Approximate values: calculated results with some random noise added.

Method: approximate r2SCAN+rVV10 with HSE06 band edges; property: Ev(Ga4GeO8) - Ev(SrS2); structure: a Ga4GeO8 (20-1) (C2/m)/SrS2 (100) (I4/mcm) heterostructure; value: -3.66 eV.
At the approximate r2SCAN+rVV10 with HSE06 band edges level, the Ev(CaSO4) - Ev(CdCN2) for Cmcm CaSO4(100) on R-3m CdCN2(11-20) is -2.88 eV.
This section concerns a Si2CN4 (100) (Aea2)/MgCO3 (10-14) (R-3c) heterostructure, whose Ev(Si2CN4) - Ev(MgCO3) in approximate r2SCAN+rVV10 with HSE06 band edges is about 2.80 eV.
This section concerns a SrCaSn (101) (Pnma)/Cu2MgSiS4 (110) (Pmn21) heterostructure, whose Ev(SrCaSn) - Ev(Cu2MgSiS4) in approximate r2SCAN+rVV10 with HSE06 band edges is about 2.2 eV.
For the Ev(Ag2SO4) - Ev(InP) for an Ag2SO4 (011) (Fddd)/InP (110) (F-43m) heterostructure, the approximate r2SCAN+rVV10 with HSE06 band edges value is -1.7 eV.
For a SiC (110) (F-43m)/Ga2O3 (100) (C2/m) heterostructure, the Ev(SiC) - Ev(Ga2O3) expected from approximate r2SCAN+rVV10 with HSE06 band edges is about 3.80 eV.
The approximate r2SCAN+rVV10 with HSE06 band edges data give the Ev(K2PdCl6) - Ev(Ag2MoO4) for a K2PdCl6 (110) (Fm-3m)/Ag2MoO4 (110) (Fd-3m) heterostructure as about -1.32 eV.
We consider an AlGaN2 (100) (Pmc21) [wurtzite (11-20)]/Sm2O2S (01-11) (P-3m1) heterostructure (remark: 4f levels left out), for which the approximate r2SCAN+rVV10 with HSE06 band edges Ev(AlGaN2) - Ev(Sm2O2S) is -0.2 eV.
Our approximate r2SCAN+rVV10 with HSE06 band edges estimate of the Ev(MgCl2) - Ev(InN) for a MgCl2 (0001) (P-3m1)/InN (0001)A (P63mc) heterostructure is -1.67 eV.
